Estimated by a model fitted to DFT

When a film of Ga (010) on SrVO3 (110) is calculated with ML-r2SCAN+rVV10 (remark: this method has passed no lab check, and failed one on pairs that react), the work of separation is 1 J/m^2.
When a film of Pd (001) on Ti-terminated Ti2AlN (0001) is calculated with ML-r2SCAN+rVV10 (remark: this method has passed no lab check, and failed one on pairs that react), the work of separation is 5.7 J/m^2.
When a film of Al (111) on YAlO3 (100) is calculated with ML-r2SCAN+rVV10 (remark: this method failed a lab check: a work of adhesion's change between two substrates), the work of separation is 1.1 J/m^2.
We ran ML-r2SCAN+rVV10 on TaSi2 (0001) (P6_422) on a Ta (111) (Im-3m) substrate and found that its work of separation is 4.9 J/m^2.
We ran ML-r2SCAN+rVV10 on BaZrO3 (100) (Pm-3m) on an Ag2BaGeS4 (001) (I-42m) substrate and found that its work of separation is 0.6 J/m^2.
We ran ML-r2SCAN+rVV10 on HfH2 (112) (I4/mmm) on a Nb3Al2C (100) (P4_132) substrate and found that its work of separation is 3 J/m^2.
We ran ML-r2SCAN+rVV10 on ZrSi (010) (Cmcm) on a SiO2 (100) (I-42d) substrate (remark: this method failed a lab check: work of separation) and found that its work of separation is 1.6 J/m^2.
We ran ML-r2SCAN+rVV10 on a film of Rh (001) on Y2O3 (110) (remark: this method failed a lab check: a work of adhesion's change between two substrates) and found that its work of separation is 1.8 J/m^2.
When HoTe (100) (Fm-3m) on a Ca4Bi2O (001) (I4/mmm) substrate is calculated with ML-r2SCAN+rVV10 (remark: this method failed a lab check: work of separation), the work of separation is 0.5 J/m^2.
We ran ML-r2SCAN+rVV10 on Ti6O (0001) (P-31c) on a RbN3 (001) (I4/mcm) substrate (remark: this method failed a lab check: work of separation) and found that its work of separation is 2.5 J/m^2.
When K(110) on LiCl(110) (rock salt structure) is calculated with ML-r2SCAN+rVV10 (remark: this method failed a lab check: a work of adhesion's change between two substrates), the work of separation is 0.3 J/m^2.
We ran ML-r2SCAN+rVV10 on TiAl (110) (P4/mmm) on a CoGa (110) (Pm-3m) substrate and found that its work of separation is 3.3 J/m^2.
When a film of V (110) on N-terminated Ta2N (0001) is calculated with ML-r2SCAN+rVV10 (remark: this method has passed no lab check, and failed one on pairs that react), the work of separation is 5.5 J/m^2.
We ran ML-r2SCAN+rVV10 on PrH2 (110) (Fm-3m) on a K2Te (111) (Fm-3m) substrate (remark: this method failed a lab check: work of separation) and found that its work of separation is 0.4 J/m^2.
When a film of Be (0001) on rutile-structured GeO2 (100) is calculated with ML-r2SCAN+rVV10 (remark: this method failed a lab check: a work of adhesion's change between two substrates), the work of separation is 1 J/m^2.
We ran ML-r2SCAN+rVV10 on a film of Ca (001) on VN (110) (remark: this method has passed no lab check, and failed one on pairs that react) and found that its work of separation is 2.6 J/m^2.
We ran ML-r2SCAN+rVV10 on Pbcn V2C(010) on P213 PdGa(110) and found that its work of separation is 3.5 J/m^2.
When I4/mcm Co2B(101) on Fm-3m Ag(111) is calculated with ML-r2SCAN+rVV10, the work of separation is 2.7 J/m^2.
We ran ML-r2SCAN+rVV10 on R-3 MgPdF6(01-12) on Pnma GdAlO3(001) and found that its work of separation is 2.9 J/m^2.
When ScF3 (110) (Pm-3m) on a CuInS2 (110) (I-42d) substrate is calculated with ML-r2SCAN+rVV10, the work of separation is 1.1 J/m^2.
We ran ML-r2SCAN+rVV10 on V3B2 (110) (P4/mbm) on a Cs2O (10-14) (R-3m) substrate (remark: this method failed a lab check: work of separation) and found that its work of separation is 1.9 J/m^2.
When ZrC (100) (Fm-3m) on a Ru (10-11) (P6_3/mmc) substrate is calculated with ML-r2SCAN+rVV10, the work of separation is 3.6 J/m^2.
We ran ML-r2SCAN+rVV10 on NdTe (100) (Fm-3m) on a Tm (0001) (P6_3/mmc) substrate and found that its work of separation is 1.6 J/m^2.
When Zr (0001) (P6_3/mmc) on a Sn (101) (I4_1/amd) substrate is calculated with ML-r2SCAN+rVV10, the work of separation is 3.1 J/m^2.